Machine-learning estimates, not calculations

* diamond cubic Si (Fd-3m), interstitial Mn next to interstitial vanadium (V, which isn't a vacancy): surrogate DFT-HSE06 pair binding energy (energy cost of separating the pair) for (Mn_i-vanadium_i)⁺¹ formed from Mn_i⁰ + vanadium_i⁺¹ 1.11 eV
* beta-gallia (#12), Ge at the Ga position paired with C at the O position: ML-DFT-HSE06 pair binding energy (energy cost of separating the pair) for (C_O-Ge_Ga)⁺¹ formed from C_O⁰ + Ge_Ga⁺¹ 0.35 eV
* α-quartz SiO2 (P3221), interstitial Li next to interstitial Na: ML-predicted DFT-HSE06 pair binding energy (energy cost of separating the pair) for EF at the VBM -1.1 eV
* m-hafnium dioxide, Se at the O position paired with Ca at the Hf position: estimated DFT-HSE06 (remark: shallow levels aren't counted) trap level Et − Ev (0/+2) 1.81 eV